Approximate values from a learned model for real and hypothetical materials

Formula & Symmetry & System & Functional & Remark & Result \\
\hline
bilayer Ag2BrF(H2O) & - & - & ML-r2SCAN+rVV10 & this method failed a lab check & separation work 0.571 J/m^2 \\
Ca2TiNi3Sb4 & P-4m2 & - & ML-DFT-r2SCAN & - & plasma frequency ω$_{p}$ 2.83 eV \\
(110) Mg$_{2}$HgS$_{3}$ surface & Fdd2 & - & ML-DFT-r2SCAN & - & surface formation energy 0.50 J/m^2 \\
Fe$_{2}$CoSi & F$\bar{4}$3m & cobalt–iron anti-site defect pair, charge: 0 & ML-DFT-r2SCAN & - & energy cost of swapping two nearby atoms -0.11 eV \\
HfCu$_{2}$Si$_{2}$ & I4/mmm & V$_{Hf}$ (q = 0), Hf-rich & ML-DFT-r2SCAN & - & E$_{form}$ 2.52 eV \\
Ti$_{5}$Se$_{4}$(100)/ZrAl$_{3}$(001) & - & - & ML-r2SCAN+rVV10 & this method failed a lab check & interface separation energy 1.28 J/m^2 \\
CePdBr$_{6}$ & C2/m & - & ML-DFT-HSE06 & - & predicted E$_{g}$ 1.72 eV \\
NbOBr$_{3}$ (niobium oxytribromide) & P$\bar{4}$2$_{1}$m & (201) face & ML-DFT-r2SCAN & - & ionization energy 7.31 eV \\